README: all listed values are machine-learned estimates of what the stated method would give and should not be cited as calculations or measurements. Some random noise has been added.

For the Bi (0001)-on-Al-terminated V₂AlC (0001) (211 MAX type) interface carrying 8.7e14 Cl atoms per square centimetre (remark: not checked against measurements), the work of separation (relaxed separated slabs minus the joined interface, per unit area, with the impurity on its preferred side) at the estimated r²SCAN level of theory is about 0.01 J m⁻².
The work of separation (relaxed separated slabs minus the joined interface, per unit area, with the impurity on its preferred side) obtained with estimated r²SCAN for TiN (001) deposited over 0.16 ML of B on ThO₂ (110) (fluorite type) (remark: not checked against measurements) is 0.89 J m⁻².
The estimated HSE number for the binding energy E_b (isolated defects minus complex) for neutral pair from neutral constituents of P substituting for O neighboring interstitial Pd (P_O–Pdᵢ) in HfO₂ (hafnium oxide) (Pca2₁, No. 29) is 4.54 eV.
Entry for the Al interstitial adjacent to O incorporated on the P sublattice in zinc-blende indium phosphide: estimated HSE binding energy (positive if they attract) (between neutral defects) = 1.68 eV.
The work of adhesion (energy per area to part the interface into relaxed surfaces, leaving the impurity where the energy is lower) that estimated r²SCAN assigns to Pt (111) bonded to CeO₂ (111) (fluorite type) with 1.0e15 atoms/cm² of S in between (remark: not checked against measurements) is 0.3 J m⁻².
Next is the Pt–Sn complex (Pt(Ge)–Sn(Si)) in zinc-blende Si₀.₅Ge₀.₅ (ordered alloy structure), where estimated HSE puts the binding energy (positive if they attract) (between neutral defects) at about -0.1 eV.
For Se at a site normally held by Si at the interface of Si (110) with an overlayer of Sr₅Ge₃ (remark: an idealized interface), estimated r²SCAN gives the bulk-to-interface transfer energy (dopant energy at the best interface site minus that in the semiconductor) as -3.2 eV.
Estimated HSE | a N-on-Si substitution adjacent to interstitial B in zincblende SiGe (ordered alloy phase) | pairing energy for neutral defects (positive if bound) | about 3.80 eV
Next is Br on Te's site next to N on Te's site in zinc-blende CdTe (F-43m), where estimated HSE puts the pair binding energy (positive if bound) for neutral defects at 1.2 eV.
As for a complex of a zinc dopant on an aluminum site and a vanadium dopant on an aluminum site in B3 AlAs, the binding energy of the complex (neutral defects, isolated defects minus complex) with estimated HSE comes out at about 2.0 eV.
In the case of a substitutional In atom at the buried interface of ScGe (CrB type)-covered Si (100) (remark: an idealized interface), the minimum segregation energy (interface minus semiconductor interior, at the most favourable site) from estimated r²SCAN is -1.2 eV.
